Estimates, from a fitted model

The material of interest, TbN2B2Si (I4/mmm), has an ML-estimated elastic stiffness constant C13 of 47.8 GPa.